1. Ni3GeSe2 in #194: ML-r2SCAN meta-GGA free-carrier plasma frequency 3.60 eV
2. Fm-3m KF(100) on C2/c SrAl4O7(100): ML-r2SCAN+rVV10 with HSE06 band edges valence band offset (KF relative to SrAl4O7) -2.17 eV
3. Mo2C(101)/Bi2O2Se(101) stack: ML-r2SCAN+rVV10 (remark: this method failed a lab check) work of separation 2.31 J/m^2
4. MgTe2I6(111) surface in #70: an ML model of the study of adsorption in HSE06+D4 (starting from r2SCAN's structures) C adsorption energy (HSE06+D4) 4.78 eV
5. ScBiO3 in R3c: ML-HSE06 hybrid DFT static dielectric constant ε0 33.9
6. Ni(001) on LaAlO3(10−14) (rhombohedral perovskite structure): ML-r2SCAN+rVV10 with HSE06 band edges n-type SBH 1.62 eV
7. Re2MoTi(100) surface in #225: ML-r2SCAN meta-GGA specific surface energy 3.62 J/m^2
8. C15H14N2O4 in #15: ML-r2SCAN+rVV10 ΔHf -0.22 eV/atom